{"formula": "Ca2SiSe4", "sg": "Pnma", "case": "interstitial Si, in the growth that favours it most", "xc": "ML-r2SCAN with HSE06 band edges", "remark": "further charges may be stable", "formation energy with Fermi level in mid gap [eV]": 2.90}
{"formula": "SnS₂", "sg": "I4₁/acd", "case": "As on the Sn site (As_Sn), in the growth that favours it most", "xc": "ML-r2SCAN+rVV10 with HSE06 band edges", "remark": "further charges may be stable", "formation energy with Fermi level in mid gap [eV]": 0.61}
{"formula": "BaBeTe₂", "sg": "Pmn2₁", "case": "interstitial H atom (Hᵢ)", "xc": "an ML model of the study of a defect (r2SCAN, against HSE06's band edges)", "remark": "further charges may be stable", "defect's formation energy in mid-gap, under the growth that favours it [eV]": 0.99}
{"formula": "MgHgCd2S4", "sg": "I-42m", "case": "N on S's site, in the growth that favours it most", "xc": "ML-r2SCAN+rVV10 with HSE06 band edges", "remark": "further charges may be stable", "formation energy with Fermi level in mid gap [eV]": 3.92}
{"formula": "α-BaSn(PO₄)₂", "case": "N on the O site (N_O), in the growth that favours it most", "xc": "ML-r2SCAN with HSE06 band edges", "remark": "further charges may be stable", "formation energy with Fermi level in mid gap [eV]": 2.49}
{"formula": "CrSi₂", "sg": "P6₂22", "case": "Sb on the Si site (Sb_Si), in the growth that favours it most", "xc": "ML-r2SCAN with HSE06 band edges", "remark": "further charges may be stable", "formation energy with Fermi level in mid gap [eV]": 3.25}
{"formula": "Ca₂HfO₄", "sg": "Pbam", "case": "W on the Hf site (W_Hf)", "xc": "an ML model of the study of a defect (r2SCAN, against HSE06's band edges)", "remark": "further charges may be stable", "defect's formation energy in mid-gap, under the growth that favours it [eV]": 0.59}
{"formula": "Ca₂TiO₃F₂", "sg": "P4/nmm", "case": "Ti vacancy defect (Vac_Ti), in the growth that favours it most", "xc": "ML-r2SCAN with HSE06 band edges", "remark": "further charges may be stable", "formation energy with Fermi level in mid gap [eV]": 4.14}
{"formula": "SnSiS₄", "sg": "I4̄", "case": "Sb on the Sn site (Sb_Sn), in the growth that favours it most", "xc": "ML-r2SCAN with HSE06 band edges", "remark": "further charges may be stable", "formation energy with Fermi level in mid gap [eV]": 0.88}
{"formula": "NaTl2PaSe4", "sg": "P2/m", "case": "O on Se's site, in the growth that favours it most", "xc": "ML-r2SCAN+rVV10 with HSE06 band edges", "remark": "further charges may be stable", "formation energy with Fermi level in mid gap [eV]": 0.73}
{"formula": "YPO₄", "sg": "I4₁/amd", "case": "N on the O site (N_O), in the growth that favours it most", "xc": "ML-r2SCAN with HSE06 band edges", "remark": "further charges may be stable", "formation energy with Fermi level in mid gap [eV]": 1.20}
{"formula": "Ag2GaInS4", "sg": "I-4", "case": "Gd on Ga's site, in the growth that favours it most", "xc": "ML-r2SCAN with HSE06 band edges", "remark": "further charges may be stable", "formation energy with Fermi level in mid gap [eV]": 0.98}
{"formula": "AlV₃O₉", "sg": "C2/c", "case": "Mo on the vanadium site (Mo_V), in the growth that favours it most", "xc": "ML-r2SCAN with HSE06 band edges", "remark": "further charges may be stable", "formation energy with Fermi level in mid gap [eV]": -0.42}
{"formula": "TeSe", "sg": "Pnma", "case": "As on the Se site (As_Se), in the growth that favours it most", "xc": "ML-r2SCAN+rVV10 with HSE06 band edges", "remark": "further charges may be stable", "formation energy with Fermi level in mid gap [eV]": 0.55}
{"formula": "Sr₃MoO₆", "sg": "P2₁/c", "case": "La on the Sr site (La_Sr), in the growth that favours it most", "xc": "ML-r2SCAN with HSE06 band edges", "remark": "further charges may be stable", "formation energy with Fermi level in mid gap [eV]": -1.48}
{"formula": "Ge₅TeSe₄", "sg": "Cm", "case": "interstitial Se (Seᵢ), in the growth that favours it most", "xc": "ML-r2SCAN+rVV10 with HSE06 band edges", "remark": "further charges may be stable", "formation energy with Fermi level in mid gap [eV]": 1.83}